Formula; Symmetry; System; Theory; Remark; Result
Sr3SeS3; #176; -; ML-r²SCAN+rVV10; -; formation energy -2.08 eV/atom
La7Mg3Sc2Ir2Rh2(11-20); #156; -; ML-r2SCAN meta-GGA; -; surface energy 0.85 J/m2
Fr2KDy3O6; #4; 300 K; ML-r2SCAN meta-GGA; -; isotopically pure lattice thermal conductivity 2.44 W/(m K)
GdMgIn(10-12); #189; -; ML-r2SCAN meta-GGA; -; work function 3.63 eV
Sn3(BO3)4; #148; B vacancy; ML-r²SCAN with HSE06 band edges; further charges may be stable; transition level above valence band (0/-1) 2.71 eV
Sc5Co4Ag; #123; -; ML-r2SCAN meta-GGA; -; formation energy -0.30 eV/atom
amorphous As18Se77Te5; -; -; ML-r²SCAN+D3; a learned potential made the glass; formation energy 0.05 eV/atom
amorphous hafnium zirconium silicon aluminum oxide (Hf0.57Zr0.28Si0.1Al0.05O1.975); -; -; ML-r2SCAN meta-GGA; a learned potential made the glass; static dielectric constant 18.0
La2Mg4Ag3Pt3; #47; -; ML-r2SCAN meta-GGA; -; formation energy -0.64 eV/atom
ZrSiO4 (101)–Fe (110) interface; -; -; ML-r²SCAN+rVV10; this method failed a lab check; work of separation 1.59 J/m²
amorphous Bi45Si31Co20Ga4 oxide; -; -; ML-r2SCAN meta-GGA; a learned potential made the glass; static dielectric constant 15.6
La8Si4AsI2F2; P-3m1; (0001) surface; ML-r2SCAN meta-GGA; -; surface energy 0.17 J/m2
LaRh3; Pm-3m; -; ML-r2SCAN meta-GGA; -; formation energy -0.37 eV/atom
CaIn2Cl6; C2/c; -; ML-HSE06 hybrid DFT; -; estimated band gap 4.03 eV
Au8Zn(010); #71; -; ML-r2SCAN meta-GGA; -; work function 5.03 eV
Y3TiPd12; #229; -; ML-r2SCAN meta-GGA; -; formation energy -0.84 eV/atom
Li2O (110)–Pt3Sn (111) interface; -; -; ML-r²SCAN+rVV10 with HSE06 band edges; -; electron barrier 4.00 eV
CsMgTeF; #187; -; ML-r2SCAN meta-GGA; -; estimated band gap 2.74 eV
Si/In0.1875Ga0.8125As on Si0.75Ge0.25(001); -; -; ML-HSE06 with spin–orbit coupling; this method failed a lab check; hole barrier from the first layer into the second -0.48 eV
V8N (100) [P42/mnm]/CuBr (110) [F-43m]; -; -; ML-r²SCAN+rVV10; this method failed a lab check; work of separation 2.65 J/m²
Li2CaSnS4; I-42m; -; ML-HSE06 hybrid DFT; -; estimated band gap 3.55 eV
Cu2IrO4(011); #74; -; ML-r2SCAN meta-GGA; -; surface energy 1.16 J/m2
RbInTe2; #140; -; ML-r2SCAN meta-GGA; -; electronic permittivity by r2SCAN 6.31
InAl2TiO6; #60; -; ML-r²SCAN+U; -; mean electron effective mass 1.91 m_e
amorphous Se-Ge-Te-O-Sb (27 at.% Ge, 10 at.% Te, 8 at.% O and 7 at.% Sb, balance Se); -; -; ML-HSE06 hybrid DFT; a learned potential made the glass; estimated gap without tail states 2.06 eV
NbP (103) [I41md]/YSb (100) [Fm-3m]; -; -; ML-r²SCAN+rVV10; this method failed a lab check; work of separation 1.28 J/m²
Ca5Cu4SnAu11; #148; -; ML-r2SCAN meta-GGA; -; shear modulus 23.4 GPa
CaRh2Cu2Si; P4/mmm; Rh migration by the interstitial mechanism, path: the easiest; ML-r²SCAN on a learned potential's paths; -; migration barrier 0.80 eV
Sc6AsO5(010); #12; -; ML-r2SCAN meta-GGA; -; work function 2.69 eV
AlP0.125As0.875/Al0.625In0.375P heterojunction on a (001) InP substrate; -; -; ML-HSE06 with spin–orbit coupling; this method failed a lab check; electron barrier from the first layer into the second -0.02 eV
Ga0.5625In0.4375P/In0.75Al0.25As0.0625P0.9375 heterojunction on a (001) AlP substrate; -; -; ML-HSE06 with spin–orbit coupling; this method failed a lab check; hole barrier from the first layer into the second -0.04 eV
Ga0.875In0.125As/In0.0625Al0.9375P heterojunction on a (001) InP substrate; -; -; ML-HSE06 with spin–orbit coupling; this method failed a lab check; electron barrier from the first layer into the second 0.19 eV